P-3m1 HfTe2(0001) on Fd-3m Ge(110) was studied in ML-r2SCAN+rVV10 (remark: this method failed a lab check), where its work of separation equals 0.3 J/m². the half-Heusler YPtSb (100)/cubic ZnSe (100) interface was studied in ML-r2SCAN+rVV10 (remark: this method failed a lab check), where its work of separation equals 1.4 J/m². Within ML-r2SCAN+rVV10, the cubic Yb (110)/cubic VN (100) interface, coincidence cell 2 (remark: this method failed a lab check) is found to have a work of separation of 2.0 J/m². the bct In (001)/BaTaO$_{3}$ (100) (Pm$\bar{3}$m) interface was studied in ML-r2SCAN+rVV10 (remark: this method failed a lab check), where its work of separation equals 1.3 J/m². Within ML-r2SCAN+rVV10, the D019 Ti$_{3}$Al (0001)/rhombohedral MoS$_{2}$ (0001) interface (remark: this method failed a lab check) is found to have a work of separation of 2.0 J/m². Within ML-r2SCAN+rVV10, the cubic Mo$_{3}$Si (100)/monoclinic MgGeO$_{3}$ (010) interface (remark: this method failed a lab check) is found to have a work of separation of 1.5 J/m². the cubic NbN (100)/orthorhombic Al$_{2}$TiO$_{5}$ (010) interface was studied in ML-r2SCAN+rVV10 (remark: this method failed a lab check), where its work of separation equals 1.4 J/m². Within ML-r2SCAN+rVV10, R-3m LiRhO2(0001) on I4/mmm Ca4P2O(110) (remark: this method failed a lab check) is found to have a work of separation of 1.6 J/m². Within ML-r2SCAN+rVV10, the cubic Ir (110)/hexagonal Zr$_{5}$Si$_{3}$ (10$\bar{1}$0) interface (remark: this method failed a lab check) is found to have a work of separation of 6.1 J/m². P6/mmm NbAu2(11-20) on P4/nmm NdOCl(001) was studied in ML-r2SCAN+rVV10 (remark: this method failed a lab check), where its work of separation equals 0.6 J/m². Within ML-r2SCAN+rVV10, Fm-3m Pb(100) on P-3m1 CaI2(0001) (remark: this method failed a lab check) is found to have a work of separation of 0.2 J/m². the cubic SnTe (111)/face-centered cubic Au (111) interface, coincidence cell 3 was studied in ML-r2SCAN+rVV10 (remark: this method failed a lab check), where its work of separation equals 1.1 J/m². the hexagonal ZnO (0001)B/tetragonal Nb$_{5}$Se$_{4}$ (110) interface was studied in ML-r2SCAN+rVV10 (remark: this method failed a lab check), where its work of separation equals 1.5 J/m². the tetragonal Ba$_{4}$As$_{2}$O (001)/cubic LiI (110) interface, coincidence cell 3 was studied in ML-r2SCAN+rVV10 (remark: this method failed a lab check), where its work of separation equals 0.5 J/m². the cubic ZrN (100)/tetragonal BaSrTi$_{2}$O$_{6}$ (110) [perovskite (100)] interface was studied in ML-r2SCAN+rVV10 (remark: this method failed a lab check), where its work of separation equals 2.3 J/m². the rhombohedral ZnSnF$_{6}$ (01$\bar{1}$2)/cubic MnSe (100) interface was studied in ML-r2SCAN+rVV10 (remark: this method failed a lab check), where its work of separation equals 0.4 J/m². the hexagonal Nb$_{2}$AlC (0001)/monoclinic Cu$_{6}$Sn$_{5}$ (100) interface was studied in ML-r2SCAN+rVV10 (remark: this method failed a lab check), where its work of separation equals 3.5 J/m². Within ML-r2SCAN+rVV10, the cubic Sc$_{2}$O$_{3}$ (100)/rhombohedral LaAlO$_{3}$ (10$\bar{1}$4) interface (remark: this method failed a lab check) is found to have a work of separation of 1.9 J/m². Within ML-r2SCAN+rVV10, P63/mmc Ti3SiC2(0001) on Aea2 Si2CN4(100) (remark: this method failed a lab check) is found to have a work of separation of 3.2 J/m². the cubic ZrRh$_{3}$ (110)/trigonal BaMg$_{2}$P$_{2}$ (0001) interface was studied in ML-r2SCAN+rVV10 (remark: this method failed a lab check), where its work of separation equals 2.9 J/m². the hexagonal Sm (0001)/cubic HfC (100) interface was studied in ML-r2SCAN+rVV10 (remark: this method failed a lab check), where its work of separation equals 2.6 J/m². Within ML-r2SCAN+rVV10, F-43m Li2AgSb(110) on F-43m AlP(110) (remark: this method failed a lab check) is found to have a work of separation of 0.9 J/m². Within ML-r2SCAN+rVV10, the face-centered cubic Pt (111)/chalcopyrite AgInTe$_{2}$ (110) interface (remark: this method failed a lab check) is found to have a work of separation of 1.9 J/m². the hexagonal Zr (10$\bar{1}$1)/NiAs-type RhTe (10$\bar{1}$0) interface, coincidence cell 2 was studied in ML-r2SCAN+rVV10 (remark: this method failed a lab check), where its work of separation equals 3.2 J/m². Within ML-r2SCAN+rVV10, the rhombohedral Bi$_{4}$Se$_{3}$ (0001)/cubic GaP (110) interface (remark: this method failed a lab check) is found to have a work of separation of 0.3 J/m². the tetragonal Ca$_{4}$Sb$_{2}$O (001)/hexagonal TaB$_{2}$ (10$\bar{1}$1) interface, coincidence cell 2 was studied in ML-r2SCAN+rVV10 (remark: this method failed a lab check), where its work of separation equals 1.1 J/m². P4/mmm NbRu(101) on P42/mnm MgF2(100) was studied in ML-r2SCAN+rVV10 (remark: this method failed a lab check), where its work of separation equals 0.9 J/m². Within ML-r2SCAN+rVV10, the 4H-CdBr$_{2}$ (0001) [4H polytype]/cubic Mg$_{2}$Sn (110) interface, coincidence cell 2 (remark: this method failed a lab check) is found to have a work of separation of 0.2 J/m². Within ML-r2SCAN+rVV10, the cubic ZnSe (110)/rhombohedral KNdTe$_{2}$ (10$\bar{1}$4) interface (remark: this method failed a lab check) is found to have a work of separation of 0.4 J/m². Within ML-r2SCAN+rVV10, the monoclinic TiO (001)/hexagonal La (0001) interface (remark: this method failed a lab check) is found to have a work of separation of 2.2 J/m². the hexagonal Cr$_{2}$AlC (0001)/L12 ScRh$_{3}$ (111) interface was studied in ML-r2SCAN+rVV10 (remark: this method failed a lab check), where its work of separation equals 5.2 J/m². the rhombohedral YI$_{3}$ (0001)/tetragonal FeGa$_{3}$ (111) interface was studied in ML-r2SCAN+rVV10 (remark: this method failed a lab check), where its work of separation equals 0.3 J/m².